Properties predicted by machine learning for known or invented materials (not simulated directly)

ML-r2SCAN+rVV10 run on Rh2SbTe (R3m, #160) finished: elastic constant C13 = 78 GPa